Machine-learning estimates, not calculations

At the ML-r2SCAN+rVV10 level, P4/nmm CuMnAs(001) on P63/mmc AuSn(0001) shows a work of separation of 2.47 J/m².

According to ML-r2SCAN+rVV10, Fm-3m MgO(100) on R-3m KHoS2(0001) has a work of separation of 0.19 J/m².